Rough figures, taken from calculations and perturbed at random

Q: What does approximate DFT-HSE06 give for S on the C site adjacent to Ti on the Si site in 4H-silicon carbide (No. 186)?
A: The complex binding energy for EF = Ev + Eg/2 (positive = bound) is 0.88 eV.

Q: What does approximate DFT-HSE06 give for In on Hf's site next to La on Hf's site in monoclinic HfO2 (P21/c) (remark: the host may rearrange around In_Hf–La_Hf(0))?
A: The transition level (0/−2) below Ec is 4.33 eV.

Q: What does approximate DFT-HSE06 give for La on Al's site next to interstitial H in α-Al2O3 (R-3c) (remark: the host may rearrange around La_Al–H_i(+3))?
A: The triple donor level (+3/+2) above Ev is 0.34 eV.